Estimated by a model fitted to DFT

formula	method	remark	result
P-4m2 Si3Ge(112) [diamond structure (110)] on Pm-3m TlBr(110)	ML-estimated r2SCAN+rVV10	-	work of interfacial separation 0.81 J/m²
P63/mmc Ti2AlN(0001) on P6/mmm FeSn(20-21)	ML-estimated r2SCAN+rVV10	-	work of interfacial separation 3.68 J/m²
P-3m1 Ag₂BaS₂ (10-11) deposited on P6₃/mmc SrAgP (10-10)	ML-estimated r2SCAN+rVV10	-	work of interfacial separation 0.88 J/m²
I4/mmm MoSi2(001) on P4/mmm TaRu(110)	ML-estimated r2SCAN+rVV10	-	work of interfacial separation 4.47 J/m²
Pm-3m RuAl (110) deposited on R-3m RbYS₂ (11-20)	ML-estimated r2SCAN+rVV10	this method failed a lab check: work of separation	work of interfacial separation 1.19 J/m²
Cmcm ScGe (010) deposited on P4₂/nmc Nb₄O₅ (100)	ML-estimated r2SCAN+rVV10	-	work of interfacial separation 2.41 J/m²
Cu(111) on Sr-ended SrSnO3(010) (orthorhombic perovskite structure)	ML-estimated r2SCAN+rVV10	this method failed a lab check: a work of adhesion's change between two substrates	work of separation (WoS) 1.07 J/m²
P6₃/mmc SrIn₂P₂ (0001) deposited on P-3m1 La₂O₂S (0001)	ML-estimated r2SCAN+rVV10	-	work of interfacial separation 0.81 J/m²
Fm-3m CrN (100) deposited on P4/nmm PbClF (001)	ML-estimated r2SCAN+rVV10	-	work of interfacial separation 0.58 J/m²
Pmn2₁ WTe₂ (001) deposited on I4/m CsAgO (110)	ML-estimated r2SCAN+rVV10	this method failed a lab check: work of separation	work of interfacial separation 0.37 J/m²
Au(111) on LaInO3(001) (orthorhombic perovskite structure)	ML-estimated r2SCAN+rVV10	this method failed a lab check: a work of adhesion's change between two substrates	work of separation (WoS) 0.92 J/m²
Pnma Bi₂S₃ (100) deposited on P-4m2 InGaSb₂ (100) [zincblende (110)]	ML-estimated r2SCAN+rVV10	-	work of interfacial separation 0.34 J/m²
Ibam V₆Si₅ (010) deposited on I4/mmm MoSi₂ (001)	ML-estimated r2SCAN+rVV10	-	work of interfacial separation 3.32 J/m²
P-3m1 BaMg₂Sb₂ (0001) deposited on P-3m1 CaMg₂Bi₂ (0001)	ML-estimated r2SCAN+rVV10	-	work of interfacial separation 1.3 J/m²
Pm-3m TbHg(100) on F-43m InAs(110)	ML-estimated r2SCAN+rVV10	this method failed a lab check: work of separation	work of interfacial separation 2.27 J/m²
R-3m NaTmS₂ (10-14) deposited on Fm-3m SrSe (100)	ML-estimated r2SCAN+rVV10	-	work of interfacial separation 0.51 J/m²
Fm-3m Ni (111) deposited on Fd-3m Pd₁₃Te₃ (100)	ML-estimated r2SCAN+rVV10	-	work of interfacial separation 3.21 J/m²
Ba (110)/MoN (0001)	ML-estimated r2SCAN+rVV10	this method has passed no lab check, and failed one on pairs that react	work of separation (WoS) 2.67 J/m²
Fm-3m Co (110) deposited on P6₃/mmc Ti₂GaC (10-10)	ML-estimated r2SCAN+rVV10	-	work of interfacial separation 2.47 J/m²
Fm-3m ScN (100) deposited on I-42m Ag₂BaGeS₄ (001)	ML-estimated r2SCAN+rVV10	-	work of interfacial separation 0.7 J/m²
Pm-3m NbRh3(110) on Fd-3m SrPd2(111)	ML-estimated r2SCAN+rVV10	-	work of interfacial separation 2.62 J/m²
Pm-3m TiTc (111) deposited on Im-3m Mo (110)	ML-estimated r2SCAN+rVV10	-	work of interfacial separation 4.96 J/m²
P6₃/mmc Mg (0001) deposited on I-4 ZnGa₂Se₄ (100)	ML-estimated r2SCAN+rVV10	this method failed a lab check: work of separation	work of interfacial separation 0.68 J/m²
I-4 Ni₃P (101) deposited on P3₁21 Se (10-10)	ML-estimated r2SCAN+rVV10	this method failed a lab check: work of separation	work of interfacial separation 2.14 J/m²
Fd-3m MgSc₂S₄ (100) deposited on I4₁/amd TiO₂ (112)	ML-estimated r2SCAN+rVV10	-	work of interfacial separation 1.1 J/m²
I4/mmm Pa (110) deposited on F-43m CdSe (110)	ML-estimated r2SCAN+rVV10	this method failed a lab check: work of separation	work of interfacial separation 2.03 J/m²
P6₃/mcm Zr₅Ge₃ (10-10) deposited on I-42d CuInSe₂ (110)	ML-estimated r2SCAN+rVV10	this method failed a lab check: work of separation	work of interfacial separation 2.53 J/m²
Cu(001) on B-ended ScB2(11−21) (aluminium diboride structure)	ML-estimated r2SCAN+rVV10	this method has passed no lab check, and failed one on pairs that react	work of separation (WoS) 3.44 J/m²
R-3m B6O(0001) on R-3m SmSI(0001)	ML-estimated r2SCAN+rVV10	-	work of interfacial separation 0.49 J/m²
P6₃/mmc Nb₂AlC (0001) deposited on P6/mmm SrPd₅ (0001)	ML-estimated r2SCAN+rVV10	-	work of interfacial separation 5.36 J/m²
Pm-3m SrTiO₃ (110) deposited on R-3 MnTiO₃ (01-12)	ML-estimated r2SCAN+rVV10	-	work of interfacial separation 1.41 J/m²
I4/mmm TiGa₃ (112) deposited on P-62m TaN (10-11)	ML-estimated r2SCAN+rVV10	-	work of interfacial separation 2.89 J/m²